Approximate values from a learned model for real and hypothetical materials

formula	symmetry	theory	Drude plasma energy ħΩ_p [eV]
La7Sc16P	#166	ML-DFT (r2SCAN)	1.53
BaNi4In8	#139	ML-DFT (r2SCAN)	3.93
La2AgSi	#11	ML-DFT (r2SCAN)	2.09
Ta2GeRh2Au	#5	ML-DFT (r2SCAN)	2.63
Fe3AgSb	#221	ML-DFT (r2SCAN)	4.68
SrLa11YAu2	#26	ML-DFT (r2SCAN)	1.67
SmFe6Ga6	#187	ML-DFT (r2SCAN)	2.98
Sr2Pt4NiF3	#115	ML-DFT (r2SCAN)	3.11
UPt2Si2	I4/mmm	ML-DFT (r2SCAN)	2.95
Y3IrSi3	#12	ML-DFT (r2SCAN)	2.29
CaPtZn2	Cmcm	ML-DFT (r2SCAN)	4.92
YPt17Au6	#72	ML-DFT (r2SCAN)	3.77
V5IrPt4	#123	ML-DFT (r2SCAN)	4.29
La3AlC3	Pmma	ML-DFT (r2SCAN)	2.81
Ce5Ge3N	#193	ML-DFT (r2SCAN)	1.01
CrPN3	#38	ML-DFT (r2SCAN)	1.04